Ag$_2$YSiSe$_4$ (I222); ML-r²SCAN+rVV10; static dielectric constant ε$_0$ 17.9
Hf(10-11)/PbCl$_2$(001); ML-r²SCAN+rVV10 with HSE06 band edges (remark: this method failed a lab check); electron barrier height 0.83 eV
KTa0.75Nb0.25O3/PbZrO3 on AgNbO3(001); an ML model of a dielectric-dependent hybrid with spin–orbit coupling (remark: this method failed a lab check); VBO (KTa$_{0.75}$Nb$_{0.25}$O$_3$ relative to PbZrO$_3$) -1.04 eV
KCuMoO$_5$H (Pmn2$_1$); ML-r²SCAN; shear modulus G 25.2 GPa
Hg$_{0.5}$Zn$_{0.5}$Se/InAs$_{0.125}$P$_{0.875}$ heterostructure, strained to InP (001); ML-HSE06 with spin–orbit coupling (remark: this method failed a lab check); VBO (Hg$_{0.5}$Zn$_{0.5}$Se relative to InAs$_{0.125}$P$_{0.875}$) -0.07 eV
Mg$_{0.49}$Si$_{0.4}$Ti$_{0.11}$O$_{1.51}$ glass; ML-HSE (remark: a learned potential made the glass); predicted bandgap with tail states 4.63 eV
P$_3$O$_4$ (R-3m); ML-r²SCAN+rVV10; plasma energy ħω_p 3.16 eV
In$_{0.52}$Sn$_{0.35}$Ga$_{0.13}$O$_{1.675}$ glass; ML-r²SCAN+rVV10 (remark: a learned potential made the glass); dens. 6.61 g/cm3
Pt$_7$SnNiMn$_3$Li (Pmmn); ML-r²SCAN; plasma energy ħω_p 3.65 eV
TiMnSi4 (P2); ML-r²SCAN; predicted VBM–CBM gap 0.00 eV
Ag$_4$CaP$_2$ (R-3m); ML-r²SCAN; plasma energy ħω_p 1.57 eV
Al$_3$SbO$_6$ (C2); ML-r²SCAN; heat of formation -2.77 eV/atom
Al$_{0.53}$Si$_{0.42}$P$_{0.05}$O$_{1.76}$ glass; ML-r²SCAN+rVV10 (remark: a learned potential made the glass); energy of formation -3.03 eV/atom
NaSb2 (C2/m); ML-r²SCAN+rVV10; electron band mass 0.193 m0
Ba3NbC4 (R-3m); ML-r²SCAN, from the Fermi surface; ⟨ħω_p⟩ 2.63 eV
Mg2HgZnS4 (I-42m); ML-HSE; electronic contribution to the dielectric constant 4.84
NiMnP2O7 (C2); ML-r²SCAN+U; heat of formation -2.30 eV/atom
Ge$_{27}$Se$_{70}$Si$_3$ glass; ML-r²SCAN (remark: a learned potential made the glass); ε$_s$ 7.6
amorphous Se93Sr7 oxide; ML-HSE (remark: a learned potential made the glass); predicted bandgap with tail states 4.17 eV
MgLi$_2$Se$_2$(11-20) slab (R3m); ML-r²SCAN+rVV10; IP 5.81 eV
Zr$_{0.72}$Si$_{0.11}$Nb$_{0.09}$Bi$_{0.08}$O$_{2.005}$ glass; ML-r²SCAN+rVV10 (remark: a learned potential made the glass); dens. 5.39 g/cm3
IrNpNa$_5$K$_2$O$_8$ (P-1); ML-r²SCAN; electron band mass 23.8 m0
Ta-terminated ε-Fe2N-type Ta$_2$N(10−11)–Ni(111) interface; ML-r²SCAN+rVV10 (remark: this method failed a lab check); work of separation 4.93 J m⁻²
Ca$_3$Co$_5$ (P4/mmm); ML-r²SCAN; plasma energy ħω_p 3.42 eV
Lu$_2$Ba$_3$O$_6$(116) slab (I4/mmm); ML-GGA-PBEsol; surface energy σ 0.80 J m⁻²
La2TiRuO6 (P21/c), Ru on La's site; ML-r²SCAN with HSE06 band edges (remark: further charges may be stable); acceptor ionization energy (1-/0) 1.02 eV
Ba$_2$Co$_3$S$_2$(10-14) slab (R-3m); ML-r²SCAN; WF 2.50 eV
amorphous Na44Fe33Bi23 oxide; ML-r²SCAN with HSE06's shift (remark: a learned potential made the glass; this method failed a lab check); predicted E$_{Tauc}$ 3.41 eV
Si$_{0.65}$Ta$_{0.32}$Y$_{0.03}$O$_x$N$_y$ glass (N/(N+O) = 0.06); ML-r²SCAN (remark: a learned potential made the glass); ΔE$_f$ -2.81 eV/atom
Ag2AlGeS4 (P-1); ML-r²SCAN+rVV10; hole effective mass 1.42 m0
RuFe$_2$Al$_3$Mg$_2$La$_4$ (P-1); ML-r²SCAN; heat of formation -0.22 eV/atom
a-SiO$_2$/(In,Mg)O$_x$/a-HfO$_2$ (In:Mg = 50:50 in the interlayer); ML-r²SCAN (remark: a learned potential made the glass; this method failed a lab check; the HfO2 is largely crystalline); threshold voltage shift -0.270 V